{"formula": "ZrS2 (0001)/MgAs4 (100) junction", "xc": "ML-r²SCAN+rVV10 with HSE06 band edges", "conduction offset (film less substrate) [eV]": -0.67}
{"formula": "SrTiO3 (100)/K2Pt (110) junction, coincidence cell 2", "xc": "ML-r²SCAN+rVV10 with HSE06 band edges", "conduction offset (film less substrate) [eV]": -0.41}
{"formula": "HfGeO4 (001)/AlGaN2 (100) [wurtzite (11-20)] junction", "xc": "ML-r²SCAN+rVV10 with HSE06 band edges", "conduction offset (film less substrate) [eV]": 0.27}
{"formula": "Nd2O2Se (0001)/Mg2NF (001) junction", "xc": "ML-r²SCAN+rVV10 with HSE06 band edges", "remark": "4f levels left out", "conduction offset (film less substrate) [eV]": -0.56}
{"formula": "RbI (100)/InTaO4 (110) junction", "xc": "ML-r²SCAN+rVV10 with HSE06 band edges", "conduction offset (film less substrate) [eV]": 0.49}
{"formula": "PbS (100)/BaSe (100) junction", "xc": "ML-r²SCAN+rVV10 with HSE06 band edges", "conduction offset (film less substrate) [eV]": -1.15}
{"formula": "In4Sn3O12 (001)/InP (110) junction", "xc": "ML-r²SCAN+rVV10 with HSE06 band edges", "conduction offset (film less substrate) [eV]": -0.94}
{"formula": "Ag2BaSnSe4 (001)/ZnAl2Se4 (100) junction", "xc": "ML-r²SCAN+rVV10 with HSE06 band edges", "conduction offset (film less substrate) [eV]": -0.27}
{"formula": "SiO2 (101) [P4_12_12]/AlSb (110) junction, coincidence cell 2", "xc": "ML-r²SCAN+rVV10 with HSE06 band edges", "conduction offset (film less substrate) [eV]": 2.02}
{"formula": "CaPtO3 (110)/CuGaSe2 (101) junction", "xc": "ML-r²SCAN+rVV10 with HSE06 band edges", "conduction offset (film less substrate) [eV]": 1.27}
{"formula": "YPO4 (100)/YF3 (010) junction", "xc": "ML-r²SCAN+rVV10 with HSE06 band edges", "conduction offset (film less substrate) [eV]": -0.23}
{"formula": "SrF2 (111)/ZrS2 (0001) junction", "xc": "ML-r²SCAN+rVV10 with HSE06 band edges", "conduction offset (film less substrate) [eV]": 4.90}
{"formula": "CuGaTe2 (103)/MgTa2O6 (100) junction", "xc": "ML-r²SCAN+rVV10 with HSE06 band edges", "conduction offset (film less substrate) [eV]": 0.51}
{"formula": "Mg2SiO4 (101)/Te2O5 (001) junction", "xc": "ML-r²SCAN+rVV10 with HSE06 band edges", "conduction offset (film less substrate) [eV]": 3.76}
{"formula": "Pnma Cd2GeAs4(001) on I4/mmm Na2HgO2(001)", "xc": "ML-r²SCAN+rVV10 with HSE06 band edges", "conduction offset (film less substrate) [eV]": -0.94}
{"formula": "AgI (110)/cubic La2O3 (110) junction", "xc": "ML-r²SCAN+rVV10 with HSE06 band edges", "conduction offset (film less substrate) [eV]": -1.87}
{"formula": "R-3 MgPSe3(0001) on I4mm Pb2ZrTiO6(110) [perovskite (100)]", "xc": "ML-r²SCAN+rVV10 with HSE06 band edges", "conduction offset (film less substrate) [eV]": -1.70}
{"formula": "Rb2PbCl6 (110)/PtGeSe (010) junction", "xc": "ML-r²SCAN+rVV10 with HSE06 band edges", "conduction offset (film less substrate) [eV]": -0.54}
{"formula": "P4/nmm WO3(001) on P-31m CaSb2O6(10-12), fit 2", "xc": "ML-r²SCAN+rVV10 with HSE06 band edges", "conduction offset (film less substrate) [eV]": -3.43}
{"formula": "Immm RbO(001) on R-3 BaSnF6(11-20)", "xc": "ML-r²SCAN+rVV10 with HSE06 band edges", "conduction offset (film less substrate) [eV]": 2.35}
{"formula": "ZrS2 (0001)/VFeSb (110) junction", "xc": "ML-r²SCAN+rVV10 with HSE06 band edges", "conduction offset (film less substrate) [eV]": -0.30}
{"formula": "YInO3 (11-20)/Ba2ZnN2 (001) junction", "xc": "ML-r²SCAN+rVV10 with HSE06 band edges", "conduction offset (film less substrate) [eV]": -0.44}
{"formula": "Sc2S3 (001)/Ho2O3 (100) junction", "xc": "ML-r²SCAN+rVV10 with HSE06 band edges", "remark": "4f levels left out", "conduction offset (film less substrate) [eV]": -1.84}
{"formula": "YTaO4 (001)/Y2SiO5 (20-1) junction", "xc": "ML-r²SCAN+rVV10 with HSE06 band edges", "conduction offset (film less substrate) [eV]": -1.18}
{"formula": "Pn-3m SiC2N4(110) on F-43m CdTe(110)", "xc": "ML-r²SCAN+rVV10 with HSE06 band edges", "conduction offset (film less substrate) [eV]": 2.52}
{"formula": "BP (100)/LaBr3 (10-11) junction", "xc": "ML-r²SCAN+rVV10 with HSE06 band edges", "conduction offset (film less substrate) [eV]": -0.76}
{"formula": "CaGeN2 (001)/Ba2NF (10-14) junction", "xc": "ML-r²SCAN+rVV10 with HSE06 band edges", "conduction offset (film less substrate) [eV]": 1.67}
{"formula": "YF3 (010)/InSb (111)A junction", "xc": "ML-r²SCAN+rVV10 with HSE06 band edges", "conduction offset (film less substrate) [eV]": 3.61}
{"formula": "Pmc21 InGaN2(100) [wurtzite (11-20)] on F-43m CdTe(110)", "xc": "ML-r²SCAN+rVV10 with HSE06 band edges", "conduction offset (film less substrate) [eV]": -0.31}
{"formula": "BP (110)/ZrMo2O8 (001) junction", "xc": "ML-r²SCAN+rVV10 with HSE06 band edges", "conduction offset (film less substrate) [eV]": 0.75}
{"formula": "ScAlCO (01-12)/Ge (111) junction", "xc": "ML-r²SCAN+rVV10 with HSE06 band edges", "conduction offset (film less substrate) [eV]": 0.11}
{"formula": "InN (0001)A/ZnCr2O4 (111) junction", "xc": "ML-r²SCAN+rVV10 with HSE06 band edges", "conduction offset (film less substrate) [eV]": -2.75}